# Output of a DFT surrogate for known or invented materials (not simulated directly)

| compound | space group | system | theory | specific surface energy [J m-2] |
|---|---|---|---|---|
| Ga2V3S6 (10-11) surface | P-3m1 | - | ML-r2SCAN | 0.5 |
| Sr2Ag5Te3S6 (110) surface | C2/m | - | ML-r2SCAN+rVV10 | 0.5 |
| ScCu3Rh2 (01-12) surface | P-3m1 | - | ML-r2SCAN | 1.8 |
| InSnSbO6 (11-21) surface | P321 | - | ML-r2SCAN | 1.4 |
| Mg2CuTe3 (312) surface | Imm2 | - | ML-r2SCAN | 0.4 |
| MgBe4B12N16 | P-1 | (010) surface | ML-r2SCAN | 0.8 |
| MnTiTe2 (110) surface | P4/mmm | - | ML-r2SCAN | 0.3 |
| titanium tin carbide (0001) surface | P-3m1 | - | ML-r2SCAN | 1.0 |
| Ba2Ga2Ge2P (31-1) surface | C2/m | - | ML-r2SCAN | 0.5 |
| Rb4Na6Pt3Se8 | I4/m | (211) surface | ML-r2SCAN+rVV10 | 0.5 |
| CaZnP2O7 (001) surface | P-1 | - | ML-r2SCAN | 0.5 |
| LiNiZn | P-62m | (30-32) surface | ML-r2SCAN | 1.1 |
| BaPdAgIn (0001) surface | R3m | - | ML-r2SCAN | 0.6 |
| ScCdO2Cl (103) surface | P4mm | - | ML-r2SCAN+rVV10 | 0.9 |
| PtB | P-3m1 | (0001) surface | ML-r2SCAN | 2.2 |
| olivine-type NaErGeO4 (013) surface | - | - | ML-r2SCAN | 1.2 |
| MnIr2Al4 (0001) surface | R-3m | - | ML-r2SCAN | 1.7 |
| Ru2Pt3 (051) surface | Fdd2 | - | ML-r2SCAN | 2.2 |
| Mg3Ta2O8 | P42nm | (100) surface | ML-r2SCAN | 1.2 |
| Fe2PdS4 | C2/m | (311) surface | ML-r2SCAN+rVV10 | 0.6 |
| strontium molybdate (010) surface | P2_1/c | - | ML-r2SCAN+rVV10 | 0.5 |
| KNb(BO3)2 (0001) surface | R-3 | - | ML-r2SCAN | 0.3 |
| NiSbO(PO4) | P2_1/c | (301) facet | ML-r2SCAN | 0.7 |
| Cu6PdO8 (010) surface | Pmmm | - | ML-r2SCAN | 0.9 |
| potassium hexabromohafnate (111) surface | Fm-3m | - | ML-r2SCAN+rVV10 | 0.1 |
| YZn (001) surface | Pnma | - | ML-r2SCAN | 1.2 |
| TiMoN4H2 (13-1) surface | Pm | - | ML-r2SCAN+rVV10 | 1.3 |
| Ag5SbTe (100) surface | P4/mmm | - | ML-r2SCAN+rVV10 | 0.7 |
| Ca3Pt2Al3 (010) surface | Cmcm | - | ML-r2SCAN | 0.7 |
| VTe | Fm-3m | (110) surface | ML-r2SCAN+rVV10 | 1.0 |
| Ba2Ac2GeO2S (100) surface | Pmma | - | ML-r2SCAN+rVV10 | 0.6 |
| CsCuYS3 | Pnma | (100) surface | ML-r2SCAN | 0.3 |